Estimates, from a fitted model

# ML-estimated volume per atom [Å³]; ML-estimated formation enthalpy [eV/atom]; ML-estimated elastic modulus [gigapascals]; ML-estimated melting temperature [K]
ScMoN3 = 12.47 -0.96 163 1813
NiSb2F12 = 13.36 -2.33 45.3 690
YCr12 = 13.20 0.08 222 1871
Al2H14C4Se5O2 = 13.79 -0.45 14.6 461
MnAg4Bi2S6 (P21/c) = 21.6 -0.34 44.8 959
Mg2Ho2SiO7 = 11.43 -3.54 202 2075
HfGaEu (F-43m) = 25.1 -0.43 81 1520
Pt3Ag2Nb4K10O12 = 18.06 -1.86 80 1312
Hf2Fe12As7 (hafnium iron arsenide) = 13.35 -0.34 170 1365
MnNi8 = 11.20 -0.10 222 1692
BAs0.9Sb0.1 = 14.11 -0.13 269 1841
NH9MnF2O4I2 = 12.98 -1.11 20.2 517
MoTa2O8 (molybdenum tantalum oxide) (P1) = 14.14 -2.63 148 1669
SrCNO = 14.30 -1.67 47.2 1163
TlPH8C5Cl3 = 14.34 -0.23 10.8 390
NaTaS3 (sodium tantalum sulfide) = 21.2 -1.17 51 1163
Pr2H3Si3O12 = 11.56 -2.84 107 1213
Ba2Sb3ClO6 = 20.1 -2.14 49.8 1240
As3IF6 = 19.56 -1.74 19.2 419
RbB21H18 = 10.46 -0.22 21.1 525
RbDy0.12Gd1.88Ag3Te5 = 30.5 -0.99 43.0 1232
Rb2NaYCl6 (rubidium sodium yttrium chloride) (Fm-3m) = 29.8 -2.45 26.8 1031
Ca4SmO8 (calcium samarium oxide) = 13.84 -2.86 124 1843
Ca6Cu11F34 (calcium copper fluoride) = 12.57 -2.72 80 1221
Li-Rh-Hg-Ni compound LiRh4HgNi8 = 12.63 -0.05 195 1429
FeSbTe10 = 31.4 -0.07 41.1 703
CaLa2In2O7 = 14.25 -2.93 158 2083
Hf2FeC (hafnium iron carbide) = 14.82 -0.59 214 2208
FeAl2H8 = 8.01 -0.07 96 775
Au-Rh compound Au0.96Rh0.04 = 16.85 0.04 81 1296
La4Ir2Pb2S13 (lanthanum iridium lead sulfide) = 22.5 -1.42 85 1606
K2Be2SrF8 = 13.56 -3.62 55 985